At the ML-DFT-r2SCAN level, Y3Cu2AuAg3 (P-62m) shows a lowest bare plasma energy over all polarisations of 3.4 eV.
According to ML-DFT-r2SCAN, BaGe2Sb2 (P4/nmm) has a lowest bare plasma energy over all polarisations of 1.1 eV.
At the ML-DFT-r2SCAN level, Ni6Mo5Ge (P21/c) shows a lowest bare plasma energy over all polarisations of 2.5 eV.
At the ML-DFT-r2SCAN level, Fe2Pb (Pnma) shows a lowest bare plasma energy over all polarisations of 3.8 eV.
At the ML-DFT-r2SCAN level, CoNi3Be5 (Cmmm) shows a lowest bare plasma energy over all polarisations of 4.2 eV.
According to ML-DFT-r2SCAN, Sr7InAg9Sn6 (Pna21) has a lowest bare plasma energy over all polarisations of 1.5 eV.
At the ML-DFT-r2SCAN level, Mg12Zn2Co3Cu4Ag (Cmmm) shows a lowest bare plasma energy over all polarisations of 3.7 eV.
According to ML-r2SCAN+rVV10, Sr2Fe4Au5 (C2/m) has a lowest bare plasma energy over all polarisations of 2.4 eV.
At the ML-DFT-r2SCAN level, SrSb5Zn3 (Cmcm) shows a lowest bare plasma energy over all polarisations of 1.3 eV.
At the ML-r2SCAN+rVV10 level, Y4Bi2AgO (P2/m) shows a lowest bare plasma energy over all polarisations of 2.1 eV.
According to ML-DFT-r2SCAN, LaYGaSn (Amm2) has a lowest bare plasma energy over all polarisations of 1.8 eV.
According to ML-DFT-r2SCAN, Mg2ZrCo3 (P-3m1) has a lowest bare plasma energy over all polarisations of 2.7 eV.